These calculated values have been blurred a little, so none is exact.

As for Al0.4375Ga0.5625P/AlAs0.1875P0.8125 on Al0.25Ga0.75P(001), the band offset VBM(Al₀.₄₃₇₅Ga₀.₅₆₂₅P) − VBM(AlAs₀.₁₈₇₅P₀.₈₁₂₅) with approximate HSE06 with spin–orbit coupling comes out at about -0.05 eV.
The value we adopt for the approximate HSE06 with spin–orbit coupling band offset VBM(Al₀.₆₂₅Ga₀.₃₇₅As₀.₅P₀.₃₇₅Sb₀.₁₂₅) − VBM(ZnS₀.₃₁₂₅Se₀.₅₆₂₅Te₀.₁₂₅) of the Al₀.₆₂₅Ga₀.₃₇₅As₀.₅P₀.₃₇₅Sb₀.₁₂₅–ZnS₀.₃₁₂₅Se₀.₅₆₂₅Te₀.₁₂₅ heterointerface (substrate: GaAs(110)) is 0.77 eV.
Applied to the β-(AlₓGa₁₋ₓ)₂O₃ (x = 0.125)–β-(AlₓGa₁₋ₓ)₂O₃ (x = 0.375) heterointerface (substrate: β-Ga₂O₃(001)) (remark: this method failed a lab check: barrier for holes), approximate dielectric-dependent hybrid with spin–orbit coupling gives the band offset VBM(β-Al₀.₂₅Ga₁.₇₅O₃) − VBM(β-Al₀.₇₅Ga₁.₂₅O₃) as 0.2 eV.
The short answer is that the approximate HSE06 with spin–orbit coupling band offset VBM(AlSb) − VBM(GaAs₀.₃₁₂₅Sb₀.₆₈₇₅) for the AlSb–GaAs₁₋ₓSbₓ (x = 0.6875) heterointerface (substrate: InAs(001)) is -0.4 eV.
For the In₀.₀₆₂₅Al₀.₅Ga₀.₄₃₇₅N–AlₓGa₁₋ₓN (x = 0.25) heterointerface (substrate: GaN(0001)) (remark: this method failed a lab check: barrier for holes), the approximate HSE06 with spin–orbit coupling band offset VBM(In₀.₀₆₂₅Al₀.₅Ga₀.₄₃₇₅N) − VBM(Al₀.₂₅Ga₀.₇₅N) is -0.02 eV.
The short answer is that the approximate dielectric-dependent hybrid with spin–orbit coupling band offset VBM(BiScO₃) − VBM(Ba₀.₅Pb₀.₅HfO₃) for the BiScO₃–BaₓPb₁₋ₓHfO₃ (x = 0.5) heterointerface (substrate: BiScO₃(001)) is 0.36 eV.
The approximate HSE06 with spin–orbit coupling result for the band offset VBM(In₀.₅₆₂₅Al₀.₄₃₇₅As) − VBM(AlAs₀.₃₁₂₅Sb₀.₆₈₇₅) of In0.5625Al0.4375As/AlAs0.3125Sb0.6875 on InP(001) is about -0.47 eV.
For the band offset VBM(Al₀.₀₆₂₅Ga₀.₉₃₇₅As) − VBM(AlAs) for the AlₓGa₁₋ₓAs (x = 0.0625)–AlAs heterointerface (substrate: AlAs₀.₈₇₅Sb₀.₁₂₅(001)), the approximate HSE06 with spin–orbit coupling value is about 0.35 eV.
According to approximate HSE06 with spin–orbit coupling, the band offset VBM(In₀.₆₂₅Ga₀.₃₇₅As) − VBM(In₀.₈₁₂₅Ga₀.₁₈₇₅As₀.₄₃₇₅P₀.₅₆₂₅) for the InₓGa₁₋ₓAs (x = 0.625)–In₀.₈₁₂₅Ga₀.₁₈₇₅As₀.₄₃₇₅P₀.₅₆₂₅ heterointerface (substrate: InP(001)) equals about 0.3 eV.
With exchange and correlation described by approximate HSE06 with spin–orbit coupling, the band offset VBM(In₀.₄₃₇₅Al₀.₅₆₂₅As₀.₃₇₅Sb₀.₆₂₅) − VBM(In₀.₆₈₇₅Al₀.₃₁₂₅As₀.₂₅Sb₀.₇₅) for the In₀.₄₃₇₅Al₀.₅₆₂₅As₀.₃₇₅Sb₀.₆₂₅–In₀.₆₈₇₅Al₀.₃₁₂₅As₀.₂₅Sb₀.₇₅ heterointerface (substrate: InAs(001)) is -0.45 eV.
Using approximate HSE06 with spin–orbit coupling, we find that the band offset VBM(ZnSe) − VBM(ZnS₀.₄₃₇₅Te₀.₅₆₂₅) for the ZnSe–ZnS₁₋ₓTeₓ (x = 0.5625) heterointerface (substrate: GaAs(001)) is -0.7 eV.
For the ZnSe–Zn₀.₈₁₂₅Mg₀.₁₈₇₅S₀.₁₂₅Se₀.₈₇₅ heterointerface (substrate: GaAs(001)), the band offset VBM(ZnSe) − VBM(Zn₀.₈₁₂₅Mg₀.₁₈₇₅S₀.₁₂₅Se₀.₈₇₅) at the approximate HSE06 with spin–orbit coupling level of theory is about 0.17 eV.
The approximate HSE06 with spin–orbit coupling band offset VBM(InP) − VBM(AlAs₀.₂₅P₀.₃₁₂₅Sb₀.₄₃₇₅) for the InP–AlAs₀.₂₅P₀.₃₁₂₅Sb₀.₄₃₇₅ heterointerface (substrate: InP(001)) is -0.4 eV.
We consider the Hg₀.₃₁₂₅Zn₀.₆₈₇₅S₀.₁₈₇₅Se₀.₈₁₂₅–Hg₀.₀₆₂₅Mg₀.₉₃₇₅S₀.₅₆₂₅Te₀.₄₃₇₅ heterointerface (substrate: InP(001)), for which the approximate HSE06 with spin–orbit coupling band offset VBM(Hg₀.₃₁₂₅Zn₀.₆₈₇₅S₀.₁₈₇₅Se₀.₈₁₂₅) − VBM(Hg₀.₀₆₂₅Mg₀.₉₃₇₅S₀.₅₆₂₅Te₀.₄₃₇₅) is -0.06 eV.
Approximate HSE06 with spin–orbit coupling predicts the band offset VBM(In₀.₁₂₅Ga₀.₈₇₅As₀.₉₃₇₅P₀.₀₆₂₅) − VBM(Al₀.₃₁₂₅Ga₀.₆₈₇₅As) for the In₀.₁₂₅Ga₀.₈₇₅As₀.₉₃₇₅P₀.₀₆₂₅–AlₓGa₁₋ₓAs (x = 0.3125) heterointerface (substrate: In₀.₈₇₅Al₀.₁₂₅P(001)) to be about 0.05 eV.
